Values estimated by a neural network for possibly hypothetical materials (not calculations):

With ML-r2SCAN meta-GGA, we obtain for the a-HfO₂–Bi₃Ir interface, with 4.5 interfacial O atoms per nm² (remark: a learned potential made the glass) a unrelaxed work of separation of 1.78 J/m².
Calculations on the a-ZrO₂–PbMo interface, with 7 interfacial O atoms per nm² with ML-r2SCAN meta-GGA (remark: a learned potential made the glass) yield a unrelaxed work of separation of 2.20 J/m².
Calculations on the a-HfSiO₄–crystalline Nb₃Zr interface, with 7 interfacial O atoms per nm² with ML-r2SCAN meta-GGA (remark: a learned potential made the glass) yield a unrelaxed work of separation of 1.54 J/m².
Calculations on the a-HfO₂–crystalline Nb₃HfN₄ interface, with 4.5 interfacial O atoms per nm² with ML-r2SCAN meta-GGA (remark: a learned potential made the glass) yield a unrelaxed work of separation of 4.68 J/m².
With ML-r2SCAN meta-GGA, we obtain for the a-ZrO₂–MnTi interface, with 4.5 interfacial O atoms per nm² (remark: a learned potential made the glass) a unrelaxed work of separation of 4.05 J/m².
Calculations on the a-HfSiO₄–crystalline Hf₃NbN₄ interface with ML-r2SCAN meta-GGA (remark: a learned potential made the glass) yield a unrelaxed work of separation of 0.79 J/m².
With ML-r2SCAN meta-GGA, we obtain for the a-ZrO₂–Sb₃Ru interface (remark: a learned potential made the glass) a unrelaxed work of separation of 0.20 J/m².
Calculations on the a-Al₂O₃–Mg₃Hf interface, with 2 interfacial O atoms per nm² with ML-r2SCAN meta-GGA (remark: a learned potential made the glass) yield a unrelaxed work of separation of 2.27 J/m².